Estimates for ideal, clean interfaces

ML-estimated r2SCAN+rVV10 gives RuSi(110) [P213] on GdTaO4(11-1) [P2/c] an interface separation energy of 0.77 J/m2.